According to ML-r²SCAN+rVV10, Ba4PdBi8 (space group Pmm2) has a predicted band gap with SOC of 0.0 eV.
According to ML-r²SCAN+U, Mg2 O8 Rb3 (space group R-3m) has a predicted band gap with SOC of 0.1 eV.
According to ML-r²SCANh, O16 Pb1 Sn11 Sr4 (space group Pm) has a predicted band gap with SOC of 2.2 eV.
At the ML-HSE level, Ga4Sb3Se4 (space group P312) shows a predicted band gap with SOC of 0.9 eV.